Machine-learning estimates for known or invented materials (not simulated directly):

With ML-r2SCAN with HSE06 band edges, we obtain for the Ca5Si3/gallium nitride (10-10) interface (remark: this method failed a lab check) a Schottky barrier Φ_n of 1.04 eV.
Calculations on monoclinic LiAlP2S6 (space group C2) with ML-HSE06 hybrid DFT yield a high-frequency dielectric constant ε_∞ of 5.04.
With ML-r2SCAN+rVV10, we obtain for a film of R-3m RbHoO2(10-14) on P4/nmm Ba2OTe(001) (remark: this method failed a lab check) a separation work of 0.42 J/m^2.
With ML-r2SCAN+rVV10, we obtain for trigonal Ti6Ca (11-20) (space group P3m1) a specific surface energy of 1.64 J/m^2.
With ML-r2SCAN, quasi-harmonic to first order, we obtain for orthorhombic Ca3MgZn (space group Cmcm) a mean linear thermal expansion coefficient at 300 K from r2SCAN of 20.4 ppm/K.
Calculations on a-GeAsSeS (atomic ratio Ge:As:Se:S = 9:55:13:23) with ML-r2SCAN+D3 (remark: a learned potential made the glass) yield an E_form of -0.01 eV/atom.
Calculations on triclinic Hf3Ti9Nb3Hg (111) (space group P-1) with ML-r2SCAN meta-GGA yield a work function Φ of 3.61 eV.
Calculations on monoclinic MnTeO5 (001) (space group P21/c) (from the bulk band edges) with ML-r2SCAN+U yield an ionization energy of 8.28 eV.
Calculations on the erbium dihydride/F-terminated diamond(110) interface with ML-r2SCAN meta-GGA yield an interfacial energy of -4.69 J/m^2.
Calculations on an interstitial H atom (H_{i}) in trigonal mercury selenide (HgSe) (space group P3121) with an ML model of the study of a defect (r2SCAN+rVV10, against HSE06's band edges) (remark: further charges may be stable) yield an energy of formation of the defect with the Fermi energy at the gap centre, in the growth limit that favours it of 1.17 eV.
Calculations on the interface of barium titanate with LaAl0.25Sc0.75O3 (substrate: SrTiO3(001)) with an ML model of a dielectric-dependent hybrid+SOC (remark: this method failed a lab check) yield a valence band offset (first layer relative to the second layer) of 0.25 eV.
With ML-r2SCAN meta-GGA, we obtain for crystalline Ta3V on amorphous Al2O3 (remark: a learned potential made the glass; this method failed a lab check) an effective work function of 3.97 eV.
Calculations on rhombohedral AlGe7C7N (11-20) (space group R3m) with ML-r2SCAN meta-GGA yield a specific surface energy of 2.61 J/m^2.
Calculations on LaNb on amorphous ZrO2 with ML-r2SCAN meta-GGA (remark: a learned potential made the glass) yield a rigid work of separation of 3.41 J/m^2.
Calculations on a Pt3Cr/zirconia stack with ML-r2SCAN meta-GGA (remark: a learned potential made the glass) yield a rigid work of separation of 2.10 J/m^2.
Calculations on a-Si–La–O–N (29.8 at.% Si, 7 at.% La, 49.3 at.% O and 13.9 at.% N) with ML-r2SCAN meta-GGA (remark: a learned potential made the glass) yield an E_form of -2.60 eV/atom.